# Surrogate-model predictions (not calculations)

- Zn2Ba3TeS4 (No. 119): ML-DD-r²SCANH with spin-orbit coupling estimated band gap 2.3 eV
- NbVBiO6F (No. 6): ML-DFT-HSE06 estimated band gap 3.7 eV